Neural-network predictions for known or invented materials (not simulated directly):

ML-r²SCAN run on rhombohedral Co3 Mn2 N1 Ni3 Se1 (No. 160) finished: formation energy = -0.1 eV per atom